Ca3Mg7In3Ag3Au12 [R3m]; ML-DFT (r2SCAN); longitudinal sound speed: 3.36 km/s
Sr4Au3Bi [I4/mmm]; ML-DFT (r2SCAN); longitudinal sound speed: 2.86 km/s
CaY2GaAs [P4/nmm]; ML-DFT (r2SCAN); longitudinal sound speed: 4.83 km/s
Ba2HfRuO6 [Fm-3m]; ML-DFT (r2SCAN); longitudinal sound speed: 6.26 km/s
Ca2Ti2CoNi7S7O12 [P3]; ML-r2SCAN+U; longitudinal sound speed: 5.75 km/s
Y2UIr4Ge3 [P-4m2]; ML-DFT (r2SCAN); longitudinal sound speed: 4.29 km/s
Ba3In4Sn4 [I-43m]; ML-DFT (r2SCAN); longitudinal sound speed: 3.05 km/s
Sc6Pt5In [Cmmm]; ML-DFT (r2SCAN); longitudinal sound speed: 4.24 km/s
V4CdAgP4O2 [P4/mmm]; ML-DFT (r2SCAN); longitudinal sound speed: 5.30 km/s
La3Ir2As4 [P3m1]; ML-DFT (r2SCAN); longitudinal sound speed: 4.09 km/s
Er2CaTe4 [Ama2]; ML-r2SCAN+rVV10; longitudinal sound speed: 3.37 km/s
AlPd7 [Fm-3m]; ML-DFT (r2SCAN); longitudinal sound speed: 4.80 km/s
Mg2Al8FeCu2Pd8 [C2/m]; ML-DFT (r2SCAN); longitudinal sound speed: 5.43 km/s
Ti3ZnB4 [Pmmm]; ML-DFT (r2SCAN); longitudinal sound speed: 9.33 km/s
MnTiSe3 [R-3]; ML-r2SCAN+rVV10; longitudinal sound speed: 4.61 km/s
SrCa5Mn4Ga2O16 [Pm]; ML-r2SCAN+U; longitudinal sound speed: 7.24 km/s
Y2Cu2Al3 [C2/m]; ML-DFT (r2SCAN); longitudinal sound speed: 5.80 km/s
Fe3IrPd2 [Cmmm]; ML-DFT (r2SCAN); longitudinal sound speed: 5.06 km/s
Ba2Ag5Zn5 [Pmmm]; ML-DFT (r2SCAN); longitudinal sound speed: 3.42 km/s
AlAu2Co3 [P4/mmm]; ML-DFT (r2SCAN); longitudinal sound speed: 4.34 km/s
Si6O11 [P-1]; ML-r2SCAN+U; longitudinal sound speed: 5.96 km/s
La3AgGa3Ge2 [P-3m1]; ML-DFT (r2SCAN); longitudinal sound speed: 4.07 km/s
Sr2GaO3Cl [P4/nmm]; ML-DFT (r2SCAN); longitudinal sound speed: 5.41 km/s
Ca2Y3ScZn8Ag6 [P-6m2]; ML-DFT (r2SCAN); longitudinal sound speed: 3.95 km/s